Q: What does ML-r²SCAN give for Pt2AgFe in P4/mmm?
A: The maximum ρλ over the transport axes is 15 ×10⁻¹⁶ Ω m².